To the reader: each result here is what a machine-learned model estimates the named functional would give, not a calculation or measurement. Some random noise has been added.

The ML-predicted r²SCAN functional places the segregation energy per dopant atom for Pd at an interstitial site at the boundary between SiGe(001) and a film of a-Al₀.₉Mg₀.₁O₁.₄₅ (remark: an idealized interface; a learned potential made the glass) at about -0.36 eV.
Our ML-predicted r²SCAN estimate of the bulk-to-interface segregation energy for LaSi₂ on Ge(001) with one Ag atom in an interstitial position at the interface (remark: an idealized interface) is -3.0 eV.
Estimated interfacial segregation energy for an extra Ta atom between lattice sites in the interfacial region of Ni₂B/Si(111) (remark: an idealized interface) (ML-predicted r²SCAN): -2.23 eV.
Question: For the a-Ta₀.₆Si₀.₄O₂.₃/Si(001) heterointerface hosting an extra Nb atom between lattice sites (remark: an idealized interface; a learned potential made the glass), what is the segregation energy per atom (most stable interface position minus a position inside the semiconductor) in ML-predicted r²SCAN? Answer: -0.2 eV.
For the segregation energy (final minus initial energy as the dopant leaves the semiconductor interior for the best interface site) of Ti₅Si₃ (Mn5Si3 type) on SiGe(001) with an extra H atom between lattice sites at the interface (remark: an idealized interface), ML-predicted r²SCAN yields -1.57 eV.
Within ML-predicted r²SCAN, the segregation energy for one Pt atom in an interstitial position at the interface of Yb on Si(111) (remark: an idealized interface) comes to -3.45 eV.
Evaluating the segregation energy (final minus initial energy as the dopant leaves the semiconductor interior for the best interface site) for one C atom in an interstitial position at the boundary between Si(111) and a film of ScPt (relaxed from COD 1523662) (remark: an idealized interface) with ML-predicted r²SCAN gives -1.69 eV.
In the case of an extra W atom between lattice sites at the junction of NiGa and SiGe(110) (remark: an idealized interface), the dopant segregation energy (positive if the dopant prefers the semiconductor interior to every interface site) from ML-predicted r²SCAN is -3.28 eV.
As for the Ca₅Ge₃ (relaxed from COD 1525750)/Si(110) heterointerface hosting O at an interstitial site (remark: an idealized interface), the best-site segregation energy (interface minus semiconductor interior) with ML-predicted r²SCAN comes out at -2.05 eV.
